| formula | method | remark | hole barrier from the first layer into the second [eV] |
|---|---|---|---|
| interface of MgS with SiSn (Sn content 12.5%) on a (001) Si0.25Ge0.75 substrate | ML-HSE06 with spin–orbit coupling | this method failed a lab check | -2.33 |
| interface of GaAsSb (Sb content 43.75%) with InP on a (110) Ge substrate | ML-HSE06 with spin–orbit coupling | this method failed a lab check | 0.82 |
| interface of In0.8125Ga0.1875As0.5625P0.4375 with AlAsSb (Sb content 56.25%) on a (001) Zn0.5Cd0.5Se substrate | ML-HSE06 with spin–orbit coupling | this method failed a lab check | -0.23 |
| interface of Ge with Cd0.125Mg0.875S0.625Se0.375 on a (001) GaAs substrate | ML-HSE06 with spin–orbit coupling | this method failed a lab check | 2.37 |